Properties predicted by machine learning for known or invented materials.

## Co6Zn6Ca2P7 in Cmc21
ML-DFT-r2SCAN results
predicted bandgap: 0.00 eV